Machine-learning estimates, not calculations

monoclinic hafnium(IV) oxide, I–F complex (I_O–F_O) by estimated HSE06 (remark: shallow levels aren't counted) => (+4/+2) level relative to the valence band maximum 0.89 eV
wurtzite GaN (P63mc), F on N's site next to interstitial Co by surrogate HSE06 => binding energy (positive means attraction) for (F_N–Co_i)[+3] from F_N[+2] + Co_i[+1] -1.02 eV
ordered zinc-blende InGaAs2, Cr hopping between interstitial positions, 2+ charge state by estimated r²SCAN => migration barrier 0.61 eV
cubic yttrium sesquioxide (Ia-3), Sc–F complex (Sc_Y–F_O) by ML-HSE06 => binding energy (positive means attraction) for (F_O–Sc_Y)[-1] from F_O[-1] + Sc_Y[0] 0.14 eV
2H-WSe2 (P63/mmc), Br on Se's site next to interstitial H by surrogate HSE06 => binding energy (positive means attraction) for Fermi energy at the conduction band edge 0.16 eV
monoclinic zirconium(IV) oxide (P2_1/c), vacancy–N complex (V_Zr–N_O) by estimated HSE06 => binding energy (positive means attraction) for (N_O–V_Zr)[-3] from N_O[-1] + V_Zr[-2] 1.44 eV
cubic diamond (carbon), Pt–O complex (Pt_C–O_C) by ML-HSE06 => binding energy (positive means attraction) for neutral defects 4.47 eV
zinc telluride (ZnTe), Be–Al complex (Be_i–Al_Zn) by ML-HSE06 => binding energy (positive means attraction) for neutral defects 0.24 eV
molybdenite (moly disulfide) (P6_3/mmc), Ti–Mg complex (Ti_Mo–Mg_Mo) by ML-estimated HSE06 => binding energy (positive means attraction) for (Mg_Mo–Ti_Mo)[-2] from Mg_Mo[-1] + Ti_Mo[-1] 0.31 eV
quartz-type germanium(IV) oxide, Mg–C complex (Mg_Ge–C_O) by estimated HSE06 => binding energy (positive means attraction) for (C_O–Mg_Ge)[+3] from C_O[+2] + Mg_Ge[+1] 6.4 eV
bixbyite In2O3 (Ia-3), W on In's site next to interstitial Cu by ML-estimated HSE06 => binding energy (positive means attraction) for (W_In–Cu_i)[+5] from W_In[+3] + Cu_i[+2] -1.88 eV
β-Si3N4 (P63/m), Nb on Si's site next to interstitial O by estimated HSE06 => binding energy (positive means attraction) for (Nb_Si–O_i)[-3] from Nb_Si[-1] + O_i[-2] 0.11 eV
aluminium nitride (AlN), vacancy–Li complex (V_Al–Li_Al) by ML-predicted HSE06 => binding energy (positive means attraction) for (Li_Al–V_Al)[-2] from Li_Al[-2] + V_Al[0] 0.23 eV
cadmium(II) telluride (CdTe), N hopping between interstitial positions, neutral charge state by ML-estimated HSE06 => migration barrier 0.86 eV
indium gallium zinc oxide (InGaZnO4) (P2/m), As–Al complex (As_In–Al_Ga), alloy in an ordered configuration by ML-predicted HSE06 => binding energy (positive means attraction) for neutral defects 0.03 eV
corundum (aluminum(III) oxide), Zr–Br complex (Zr_Al–Br_O) by surrogate HSE06 (remark: shallow levels aren't counted) => (-1/-2) level relative to the valence band maximum 7.64 eV